Rough figures, taken from calculations and perturbed at random

{"compound": "monoclinic HfO2", "system": "substitutional S on the O sublattice next to a F atom at an interstitial site", "method": "approximate HSE06", "remark": "S_O–F_i can rearrange into a lower defect; the host may rearrange around F_i(0); F_i can rearrange into a lower defect", "binding energy (positive if they attract) (S_O(+2) + F_i(0) → S_O–F_i(+2)) [eV]": 2.41}
{"compound": "α-Al2O3", "system": "substitutional N on the O sublattice next to a vacancy on the O site", "method": "approximate HSE06", "energy lowering upon pairing, N_O(0) + v_O(+2) → N_O–v_O(+2) [eV]": -0.18}
{"compound": "wurtzite GaN", "system": "nearest-neighbor pair of a Mn_Ga substitution and B in place of one Ga atom", "method": "approximate HSE06", "binding energy at E_F = mid-gap [eV]": 0.49}